According to ML-r2SCAN, Ag₄CuSb(001) surface [Pnma] has an adsorption energy of S by r2SCAN of -0.6 eV.
According to ML-RPBE, the (100) surface of MgHf2O5 [Cmcm] has an adsorption energy of C by RPBE of 4.7 eV.
At the ML-r2SCAN level, HfZr₁₂As₁₅(013) surface [Amm2] shows an adsorption energy of H2O by r2SCAN of -1.2 eV.
According to ML-r2SCAN, Sc₂Ga₄O₉(010) surface [Pbam] has an adsorption energy of H2O by r2SCAN of -1.1 eV.
At the ML-r2SCAN level, CaMg₂Zn₄Co₂P₆(101) surface [P4₂/n] shows an adsorption energy of H by r2SCAN of -0.3 eV.
At the ML-RPBE level, Sr₃Ir₂As₄(100) surface [C2/m] shows an adsorption energy of CO by RPBE of -1.0 eV.
According to an ML model of the study of adsorption in HSE06 (starting from r2SCAN's structures), Sr₂CoSbN(100) surface [P4/mmm] has an adsorption energy of CO by HSE06 of -1.4 eV.
At the ML-RPBE level, La₃Pt₂Al₉(112) surface [Immm] shows an adsorption energy of CO by RPBE of -1.0 eV.
According to ML-BEEF-vdW, on RPBE's structures, the (001) surface of Ti3Nb2N6 [I4/mmm] has an adsorption energy of CO by BEEF-vdW of -0.5 eV.
According to ML-BEEF-vdW, on RPBE's structures, the (100) surface of CaHf2NbPb2C9 [Imm2] has an adsorption energy of CO by BEEF-vdW of -0.7 eV.
At the ML-RPBE level, TaWReBe(110) surface [F-43m] shows an adsorption energy of C by RPBE of 0.8 eV.
At the ML-BEEF-vdW, on RPBE's structures level, Ca₄ScPd₇Au₄(105) surface [I4/mmm] shows an adsorption energy of C by BEEF-vdW of 3.2 eV.
At the ML-RPBE level, the (010) surface of Nd2Ni5B4 [C2/m] shows an adsorption energy of CO by RPBE of -1.8 eV.
At the ML-RPBE level, the (110) surface of Li3DyPd8Ni4 [Pm-3m] shows an adsorption energy of H by RPBE of -0.6 eV.
At the ML-r2SCAN level, the (0001) surface of PrTb [R-3m] shows an adsorption energy of H by r2SCAN of -1.0 eV.
At the ML model of the study of adsorption in HSE06+D4 (starting from r2SCAN's structures) level, Mn₅O₈(201) surface [C2/m] shows an adsorption energy of CH3 by HSE06+D4 of 0.2 eV.